Estimates, from a fitted model

# ML-estimated energy gap [electronvolts]; ML-estimated bulk modulus B [GPa]; ML-estimated heat of formation [eV per atom]
BeLa2S4, 3.02 70 -2.13
AgAs3PbS6, 1.72 28.0 -0.23
AsFeH2F5, 3.38 24.7 -1.79
VOsS, 0.43 194 -0.54
Bi2Sn2O7, 2.85 167 -1.66
SnHgAg2TeSe3, 0.60 39.4 -0.23
SnTm2GeO6, 3.40 108 -2.86
Li2Ga2SiSe6, 3.11 35.0 -0.94
Nb2Bi0.4Sb1.6PbO9, 2.84 78 -2.11
Sn2MnY6S14, 1.73 68 -1.76
Ga1.98Fe0.02O, 1.43 70 -1.07
KZrAgSe3, 1.22 35.1 -1.21
Ba2La3Si2Se8I5, 2.65 27.9 -1.64
Mg3Bi1.86Sb0.14, 0.16 39.5 -0.34
BaNa1.99Cs0.01SnS4, 3.21 29.0 -1.39
PdCu2GeS4 (space group I-42m), 1.38 82 -0.42
Zn0.9Mg0.2Ga1.8Ge0.1O4, 4.61 178 -2.22
K2P4W4O19, 1.60 67 -2.34
Cs1.8Li0.2In2Cl6 (space group I4/m), 2.97 20.5 -1.68
Dy(AgS)3, 1.74 63 -0.90
Zn0.71Ni0.29Ga2O4, 4.11 197 -2.11
Mg2Sb2Se3O2, 1.56 41.2 -1.30
Mn0.2Fe0.8Br2, 3.86 20.7 -0.89
RbSm5Ba0.8Pb0.2O9, 4.32 103 -3.40